{"formula": "MnF4", "sg": "I41/a", "case": "(112) surface, from the bulk band edges", "xc": "ML-r²SCAN+U", "valence band maximum below the vacuum level [eV]": 10.52}
{"formula": "Sc2TiNi3", "sg": "P63/mmc", "case": "(10-12)-oriented surface", "xc": "ML-DFT-r2SCAN", "r2SCAN Ead(H2O) [eV]": -1.03}
{"formula": "Sr2Ag3Sn2", "sg": "C2/m", "xc": "ML-DFT-r2SCAN", "G [GPa]": 21.4}
{"formula": "Ag15Hg(PO4)(SO4)3Te4", "sg": "R3", "xc": "ML-DFT-r2SCAN", "r2SCAN-calculated ε_inf": 6.58}